Output of a DFT surrogate (not calculations):

NiRhZn₂ (P4/mmm) was studied in ML-DFT-r2SCAN, where its predicted E_gap equals 0.0 eV.
Hg₂SnSiP₄ (I4̄) was studied in ML-DFT-r2SCAN, where its B0 equals 74 GPa.